## Ca15MgZrO3(SeO3)15 (P1)
ML-r2SCANh results
E_form: -2.06 eV per atom

## Tl2IrCl6 (R-3)
ML-r2SCAN+rVV10 results
E_form: -0.97 eV per atom

## CoCu3O6 (Cmmm)
ML-DFT-HSE06 results
E_form: -0.60 eV per atom

## Ag2SrO2 (C2/c)
ML-DFT-r2SCAN results
E_form: -1.27 eV per atom

## LaTa3Si10O6 (P21/m)
ML-DFT-r2SCAN results
E_form: -1.54 eV per atom

## CaHf4O9 (I-4)
ML-DFT-r2SCAN results
E_form: -3.72 eV per atom

## Ni4Be3O7 (P63)
ML-DFT-r2SCAN results
E_form: -1.85 eV per atom

## KCdBaCl6 (Cc)
ML-r2SCAN+U+rVV10 results
E_form: -1.89 eV per atom